Approximate values from a learned model for known or invented materials (not simulated directly):

formula	space group	functional	remark	result
Ag2 Ga1 Sr1 Zn1	Imm2, orthorhombic	ML-r2SCAN	-	formation energy -0.26 eV per atom
BaSnO₃(110) on top of AlNbO₄(001)	-	ML-r²SCAN+rVV10	this method failed a lab check	ideal work of separation 1.39 J m-2